ML estimates (not calculations):

[ML-r2SCAN] Li3Nb6Al3Cr5Ru4 (P-43m): Im ε_inter at ħω = 0.75 eV = 40.8
[ML-r2SCAN] In15Sb3PIr3 (R3): Im ε_inter at ħω = 0.75 eV = 52
[ML-r2SCAN] MgPt₇Ge₂Bi₂ (I4/mmm, #139): Im ε_inter at ħω = 0.75 eV = 58
[ML-r2SCAN] NiGeSbP (P6₃/mmc, #194): Im ε_inter at ħω = 0.75 eV = 39.1
[ML-r2SCAN] Pd₈GaAs₂ (Immm, #71): Im ε_inter at ħω = 0.75 eV = 47.6
[ML-r2SCAN] BaNiMg₂ (Cmcm, #63): Im ε_inter at ħω = 0.75 eV = 41.9
[ML-r2SCAN] Zr3Fe4Si2 (P-62m): Im ε_inter at ħω = 0.75 eV = 41.1
[ML-r2SCAN] Co6Ir4Zn2Ga7Al (C2/m): Im ε_inter at ħω = 0.75 eV = 35.0
[ML-r2SCAN] AgAl₆Ge (P-1, #2): Im ε_inter at ħω = 0.75 eV = 102
[ML-r2SCAN] Ir₃ZnGa₂ (P4/mmm, #123): Im ε_inter at ħω = 0.75 eV = 16.3
[ML-r2SCAN] YTiC (Pmmn, #59): Im ε_inter at ħω = 0.75 eV = 29.2
[ML-r2SCAN] ZnIrAl₅ (P4/mmm, #123): Im ε_inter at ħω = 0.75 eV = 41.2
[ML-r2SCAN] La₂Ge₂Al (P4/mbm, #127): Im ε_inter at ħω = 0.75 eV = 23.0
[ML-r2SCAN+rVV10] Ba₇In₄Sn₃Bi₉Ru₆ (Amm2, #38): Im ε_inter at ħω = 0.75 eV = 24.0
[ML-r2SCAN] SrVSe₃ (P6₃/mmc, #194): Im ε_inter at ħω = 0.75 eV = 13.7
[ML-r2SCAN] TaSnPt (Fmm2, #42): Im ε_inter at ħω = 0.75 eV = 31.1
[ML-r2SCAN] SrMgIn₂ (Cmcm, #63): Im ε_inter at ħω = 0.75 eV = 35.8
[ML-r2SCAN] La6Al7 (R-3m): Im ε_inter at ħω = 0.75 eV = 65
[ML-r2SCAN] Ta₄Al₈Co₃PtAu₂ (P4/mcc, #124): Im ε_inter at ħω = 0.75 eV = 44.7
[ML-r2SCAN] BaSrRuO₄ (I4mm, #107): Im ε_inter at ħω = 0.75 eV = 0.190
[ML-r2SCAN] Cr₂Pt₈P (P4/mmm, #123): Im ε_inter at ħω = 0.75 eV = 50.9
[ML-r2SCAN] Au₅Ga₃ (Fmm2, #42): Im ε_inter at ħω = 0.75 eV = 83
[ML-r2SCAN] ZrW₆Al₅ (Immm, #71): Im ε_inter at ħω = 0.75 eV = 50.9
[ML-r2SCAN] Ta6Cr9Ga20 (C2/m): Im ε_inter at ħω = 0.75 eV = 41.9